Neural-network predictions for possibly hypothetical materials.

Compound, Space group, Method, RI (long-wavelength limit)
RbHgO3Ti3N3, Pnma, ML-r2SCAN shifted to the HSE06 gap, 2.41
Ta2AlF12, P-1, ML-r2SCAN+U+rVV10 shifted to the HSE06 gap, 1.565
KZrC2O6, C2/c, ML-r2SCAN shifted to the HSE06 gap, 1.70
B23O25, P-1, ML-r2SCAN+U shifted to the HSE06 gap, 1.68
KRa2CrO5, Immm, ML-r2SCAN shifted to the HSE06 gap, 2.01
CsBa2Ta2O9B, P-1, ML-r2SCAN shifted to the HSE06 gap, 1.87
Tl2HI3, Immm, ML-r2SCAN+rVV10 shifted to the HSE06 gap, 2.34
K2FeTa(PO4)2(OH)2, P-1, ML-r2SCAN+U shifted to the HSE06 gap, 1.71
GaMgF5, Immm, ML-r2SCAN+U shifted to the HSE06 gap, 1.390
PbCaBr4, C2/m, ML-r2SCAN shifted to the HSE06 gap+SOC, 2.02
AlLiAsH5, Im-3m, ML-r2SCAN+rVV10 shifted to the HSE06 gap, 1.95
Pb2Cr2O7, C2/m, ML-r2SCAN shifted to the HSE06 gap, 2.36
SrV2P2O8F2, P1, ML-r2SCAN+U shifted to the HSE06 gap, 1.71
Be2Pu4La2K6SiTe16, P-1, ML-r2SCAN+rVV10 shifted to the HSE06 gap, 2.56
Sb2O3, P63mc, ML-r2SCAN shifted to the HSE06 gap, 2.10
IrLiTl2Cl6, I4/m, ML-r2SCAN+rVV10 shifted to the HSE06 gap, 2.08